Surrogate-model predictions

Calculations on Fm-3m PtSn2(111) on F-43m GaP(110) with estimated r2SCAN+rVV10 (remark: this method failed a lab check: work of separation) yield a separation work of 0.86 J m⁻².
Calculations on Ce(001) on VC(110) (rock salt structure) with estimated r2SCAN+rVV10 (remark: this method has passed no lab check, and failed one on pairs that react) yield an ideal work of separation (W_sep) of 4.47 J m⁻².
Calculations on Ru5Si3(010) (Pbam) on top of aluminum(100) (Fm-3m) with estimated r2SCAN+rVV10 yield a separation work of 3.75 J m⁻².
With estimated r2SCAN+rVV10, we obtain for Ir3Si4(100) (Pnma) on top of La4Ti3O12(10-14) (R-3) (remark: this method failed a lab check: work of separation) a separation work of 1.9 J m⁻².
With estimated r2SCAN+rVV10, we obtain for tantalum hemicarbide (10-10) (P-3m1) on top of MgAu(111) (Pm-3m) a separation work of 3.34 J m⁻².
With estimated r2SCAN+rVV10, we obtain for P6/mmm HfB2(10-11) on Fd-3m TiW(110) [bcc (110)] a separation work of 4.73 J m⁻².
Calculations on beryllium(0001) (P63/mmc) on top of lanthanum(100) (Fm-3m) with estimated r2SCAN+rVV10 yield a separation work of 2.57 J m⁻².
Calculations on arsenic triselenide (010) (P21/c) on top of Lu2WO6(001) (P2/c) with estimated r2SCAN+rVV10 yield a separation work of 0.4 J m⁻².
With estimated r2SCAN+rVV10, we obtain for hafnium disulfide (0001) (P-3m1) on top of KAgO(110) (I4/mmm) a separation work of 0.39 J m⁻².
With estimated r2SCAN+rVV10, we obtain for Ni3Ge(110) (Pm-3m) on top of NdCd(100) (Pm-3m) a separation work of 3.91 J m⁻².
Calculations on terbium(0001) (P63/mmc) on top of strontium selenide (100) (Fm-3m) with estimated r2SCAN+rVV10 (remark: this method failed a lab check: work of separation) yield a separation work of 0.81 J m⁻².
Calculations on iron carbide (010) (Pnma) on top of AlGaN2(010) (Pmc21) [wurtzite (10-10)] with estimated r2SCAN+rVV10 (remark: this method failed a lab check: work of separation) yield a separation work of 2.81 J m⁻².
With estimated r2SCAN+rVV10, we obtain for cesium dichloroiodide (10-11) (R-3m) on top of barium tungstate (101) (I41/a) a separation work of 0.31 J m⁻².
With estimated r2SCAN+rVV10, we obtain for cobalt distannide (100) (I4/mcm) on top of calcium molybdate (101) (I41/a) (remark: this method failed a lab check: work of separation) a separation work of 0.53 J m⁻².
With estimated r2SCAN+rVV10, we obtain for diplatinum silicide (112) (I4/mmm) on top of TaNi2(001) (I4/mmm) a separation work of 3.81 J m⁻².
Calculations on Ga(010) on Nb2C(01−12) (anti-CdI2 structure) with estimated r2SCAN+rVV10 (remark: this method has passed no lab check, and failed one on pairs that react) yield an ideal work of separation (W_sep) of 3.3 J m⁻².
Calculations on P-3m1 PtSe2(0001) on Cmcm V2B3(111) with estimated r2SCAN+rVV10 yield a separation work of 1.02 J m⁻².
With estimated r2SCAN+rVV10, we obtain for Pmc21 AlGaN2(110) [wurtzite (10-10)] on I-42d AgAlSe2(103) a separation work of 1.85 J m⁻².
With estimated r2SCAN+rVV10, we obtain for ruthenium dioxide (100) (P42/mnm) on top of zinc germanium arsenide (110) (I-42d) (remark: this method failed a lab check: work of separation) a separation work of 1.42 J m⁻².
Calculations on Pd4Se(110) (P-421c) on top of copper(111) (Fm-3m) with estimated r2SCAN+rVV10 yield a separation work of 3.26 J m⁻².
Calculations on trimolybdenum silicide (110) (Pm-3n) on top of gold(111) (Fm-3m) with estimated r2SCAN+rVV10 yield a separation work of 3.5 J m⁻².
Calculations on LaRu2(100) (Fd-3m) on top of zinc telluride (100) (F-43m) with estimated r2SCAN+rVV10 (remark: this method failed a lab check: work of separation) yield a separation work of 1.85 J m⁻².
With estimated r2SCAN+rVV10, we obtain for AlTi4N3(0001) (P63/mmc) on top of lanthanum yttrium oxide (110) (Pnma) (remark: this method failed a lab check: work of separation) a separation work of 2.38 J m⁻².
With estimated r2SCAN+rVV10, we obtain for yttrium fluoride (010) (Pnma) on top of lanthanum hafnate (110) (Fd-3m) a separation work of 0.79 J m⁻².